# Approximate values from a learned model for materials that may not exist

Q: What does ML-r2SCAN+rVV10 with HSE06 band edges give for P4/nmm PrOI(001) on Pnnm RuSb2(110) (remark: 4f levels left out)?
A: The valence offset (film less substrate) is -1.96 eV.

Q: What does ML-r2SCAN+rVV10 with HSE06 band edges give for tetragonal HfSiO4 (101) grown on rhombohedral RbTmO2 (0001) (remark: 4f levels left out)?
A: The valence offset (film less substrate) is -3.71 eV.

Task: estimate the ML-r2SCAN+rVV10 with HSE06 band edges result for P42/mnm GeO2(100) on Fm-3m CaF2(110).
Answer: valence offset (film less substrate) 0.61 eV

Task: estimate the ML-r2SCAN+rVV10 with HSE06 band edges result for cubic GaSb (110) grown on CuTaO3 (110) (C2/m).
Answer: valence offset (film less substrate) 1.80 eV

Q: What does ML-r2SCAN+rVV10 with HSE06 band edges give for cubic ZnTe (110) grown on orthorhombic Sb2S3 (100)?
A: The valence offset (film less substrate) is 0.85 eV.

Task: estimate the ML-r2SCAN+rVV10 with HSE06 band edges result for tetragonal Cu2ZnGeTe4 (001) grown on orthorhombic Ag2SiO3 (001).
Answer: valence offset (film less substrate) 1.19 eV

Task: estimate the ML-r2SCAN+rVV10 with HSE06 band edges result for rhombohedral BaSnF6 (10-10) grown on tetragonal Ca4Sb2O (001), lattice match 2.
Answer: valence offset (film less substrate) -6.98 eV

Q: What does ML-r2SCAN+rVV10 with HSE06 band edges give for orthorhombic GdScO3 (001) grown on orthorhombic Cu2CdSiS4 (010) (remark: 4f levels left out)?
A: The valence offset (film less substrate) is -1.44 eV.

Q: What does ML-r2SCAN+rVV10 with HSE06 band edges give for orthorhombic AlInN2 (010) [wurtzite (10-10)] grown on cubic CaSe (100)?
A: The valence offset (film less substrate) is -0.43 eV.

Q: What does ML-r2SCAN+rVV10 with HSE06 band edges give for hexagonal MgTe (11-20) grown on trigonal Te (10-10)?
A: The valence offset (film less substrate) is -0.99 eV.

Q: What does ML-r2SCAN+rVV10 with HSE06 band edges give for monoclinic Y2GeO5 (110) grown on cubic GaAs (111)B?
A: The valence offset (film less substrate) is -3.58 eV.

Task: estimate the ML-r2SCAN+rVV10 with HSE06 band edges result for hexagonal BN (0001) grown on triclinic Bi4O7 (010).
Answer: valence offset (film less substrate) -1.51 eV

Q: What does ML-r2SCAN+rVV10 with HSE06 band edges give for cubic KMgF3 (110) grown on orthorhombic Ta3N5 (110)?
A: The valence offset (film less substrate) is -5.00 eV.

Task: estimate the ML-r2SCAN+rVV10 with HSE06 band edges result for orthorhombic FeSe2 (010) grown on cubic ZrOS (100), lattice match 2.
Answer: valence offset (film less substrate) 1.35 eV

Q: What does ML-r2SCAN+rVV10 with HSE06 band edges give for cubic Mg2Sn (111) grown on cubic BaS (100)?
A: The valence offset (film less substrate) is 2.91 eV.

Task: estimate the ML-r2SCAN+rVV10 with HSE06 band edges result for rhombohedral RbNdSe2 (10-14) grown on monoclinic BiVO4 (110) (remark: 4f levels left out).
Answer: valence offset (film less substrate) 1.89 eV

Task: estimate the ML-r2SCAN+rVV10 with HSE06 band edges result for tetragonal Na2HgO2 (110) grown on tetragonal CuGaSe2 (110).
Answer: valence offset (film less substrate) -2.14 eV

Task: estimate the ML-r2SCAN+rVV10 with HSE06 band edges result for cubic BeS (110) grown on orthorhombic Ag2SiO3 (010), lattice match 2.
Answer: valence offset (film less substrate) -0.11 eV

Q: What does ML-r2SCAN+rVV10 with HSE06 band edges give for tetragonal SrO2 (001) grown on cubic Ge (111)?
A: The valence offset (film less substrate) is -1.55 eV.

Task: estimate the ML-r2SCAN+rVV10 with HSE06 band edges result for trigonal SrMg2N2 (0001) grown on monoclinic InTaO4 (010).
Answer: valence offset (film less substrate) 2.94 eV

Task: estimate the ML-r2SCAN+rVV10 with HSE06 band edges result for cubic CaF2 (111) grown on orthorhombic Ag2BaSnSe4 (001).
Answer: valence offset (film less substrate) -5.23 eV

Task: estimate the ML-r2SCAN+rVV10 with HSE06 band edges result for cubic MgS (100) grown on tetragonal CuGaS2 (110).
Answer: valence offset (film less substrate) -1.37 eV

Q: What does ML-r2SCAN+rVV10 with HSE06 band edges give for F-43m CdS(110) on P4/nmm LaCuOS(102)?
A: The valence offset (film less substrate) is -1.09 eV.

Task: estimate the ML-r2SCAN+rVV10 with HSE06 band edges result for F-43m CdS(100) on Cmcm Al2TiO5(010).
Answer: valence offset (film less substrate) 2.46 eV

Q: What does ML-r2SCAN+rVV10 with HSE06 band edges give for rhombohedral ZnPtF6 (01-12) grown on rhombohedral IrF3 (01-12)?
A: The valence offset (film less substrate) is -2.01 eV.

Task: estimate the ML-r2SCAN+rVV10 with HSE06 band edges result for orthorhombic YScO3 (001) grown on cubic InAs (110).
Answer: valence offset (film less substrate) -2.40 eV

Task: estimate the ML-r2SCAN+rVV10 with HSE06 band edges result for Pnma YF3(101) on P-3m1 La2O3(0001), fit 3.
Answer: valence offset (film less substrate) -3.81 eV

Q: What does ML-r2SCAN+rVV10 with HSE06 band edges give for cubic Cs2TeCl6 (110) grown on HfO2 (001) (Pbca), lattice match 2?
A: The valence offset (film less substrate) is 0.69 eV.

Task: estimate the ML-r2SCAN+rVV10 with HSE06 band edges result for orthorhombic Sr3GeO (010) grown on tetragonal AgGaSe2 (103).
Answer: valence offset (film less substrate) 1.17 eV

Task: estimate the ML-r2SCAN+rVV10 with HSE06 band edges result for orthorhombic SrHfO3 (001) grown on rhombohedral YOF (0001).
Answer: valence offset (film less substrate) 0.27 eV

Task: estimate the ML-r2SCAN+rVV10 with HSE06 band edges result for monoclinic SrSiO3 (10-1) grown on rhombohedral KYS2 (10-14).
Answer: valence offset (film less substrate) -2.56 eV

Q: What does ML-r2SCAN+rVV10 with HSE06 band edges give for tetragonal ZrO2 (100) grown on trigonal BaMg2Bi2 (0001), lattice match 2?
A: The valence offset (film less substrate) is -4.69 eV.